formula; functional; remark; work of separation [J/m²]
TaC(100) grown on LaPd₃(100); ML-r²SCAN+rVV10; this method failed a lab check; 2.81